Surrogate-model predictions

Task: estimate the ML-r2SCAN+rVV10 result for monoclinic HfO2(10-1) covered by tetragonal BaAu2O4(100).
Answer: work per unit area to separate the interface into two free surfaces 2.26 J/m²

Task: estimate the ML-r2SCAN+rVV10 result for B1 ThSe(100) covered by Cu3Au-type HfIr3(100).
Answer: work per unit area to separate the interface into two free surfaces 3.66 J/m²

Q: What does ML-r2SCAN+rVV10 give for tetragonal LaCuOS(101) covered by cubic NaCl(100)?
A: The work per unit area to separate the interface into two free surfaces is 0.51 J/m².

Task: estimate the ML-r2SCAN+rVV10 result for P-6m2 ZrTe(11-20) on P4/mmm FePt(001).
Answer: work per unit area to separate the interface into two free surfaces 2.8 J/m²

Q: What does ML-r2SCAN+rVV10 give for tetragonal ZnGa2Se4(100) covered by WC-type ZrTe(10-10) (remark: this method failed a lab check: work of separation)?
A: The work per unit area to separate the interface into two free surfaces is 0.25 J/m².

Q: What does ML-r2SCAN+rVV10 give for fcc Cu(100) covered by orthorhombic YGe3(021)?
A: The work per unit area to separate the interface into two free surfaces is 2.3 J/m².

Task: estimate the ML-r2SCAN+rVV10 result for orthorhombic LaAsTe(001) covered by tetragonal ThOSe(001).
Answer: work per unit area to separate the interface into two free surfaces 0.67 J/m²

Q: What does ML-r2SCAN+rVV10 give for Pt3Sn(111) on TaN(001) (rock salt structure) (remark: this method has passed no lab check, and failed one on pairs that react)?
A: The reversible work per unit area to separate the interface into two free surfaces is 3.07 J/m².

Task: estimate the ML-r2SCAN+rVV10 result for Pa-3 MgTe2(100) on I4/mmm Sr4As2O(001).
Answer: work per unit area to separate the interface into two free surfaces 1.4 J/m²

Q: What does ML-r2SCAN+rVV10 give for Fm-3m Co2FeAl(111) on F-43m BeS(110) (remark: this method failed a lab check: work of separation)?
A: The work per unit area to separate the interface into two free surfaces is 1.32 J/m².

Task: estimate the ML-r2SCAN+rVV10 result for P63mc GaN(0001)B on Fd-3m C(111).
Answer: work per unit area to separate the interface into two free surfaces 5.17 J/m²

Task: estimate the ML-r2SCAN+rVV10 result for Ni(001) on SrHfO3(001) (orthorhombic perovskite structure) (remark: this method failed a lab check: a work of adhesion's change between two substrates).
Answer: reversible work per unit area to separate the interface into two free surfaces 1.78 J/m²

Task: estimate the ML-r2SCAN+rVV10 result for cubic BaSnO3(100) covered by tetragonal SnF4(001).
Answer: work per unit area to separate the interface into two free surfaces 0.41 J/m²

Task: estimate the ML-r2SCAN+rVV10 result for orthorhombic P2O5(100) covered by cubic Laves phase PrMg2(110) (remark: this method failed a lab check: work of separation).
Answer: work per unit area to separate the interface into two free surfaces 1.5 J/m²

Q: What does ML-r2SCAN+rVV10 give for α-B6O(01-12) covered by M-GdNbO4(010)?
A: The work per unit area to separate the interface into two free surfaces is 2.73 J/m².

Q: What does ML-r2SCAN+rVV10 give for P63mc MoN(10-10) on P4/nmm PrOCl(001) (remark: this method failed a lab check: work of separation)?
A: The work per unit area to separate the interface into two free surfaces is 0.61 J/m².